Surrogate-model predictions

4H-silicon carbide (#186), beryllium-chromium pair (Be_{Si}–Cr_{i}) | ML-estimated HSE06 | binding energy (positive if they attract) (Be_Si(-1) + Cr_i(+2) → Be_Si–Cr_i(+1)): 2.72 eV
m-hafnium dioxide, fluorine-cobalt pair (F_{O}–Co_{i}) | surrogate HSE06 | binding energy (positive if they attract) (F_O(+1) + Co_i(+1) → F_O–Co_i(+2)): -0.14 eV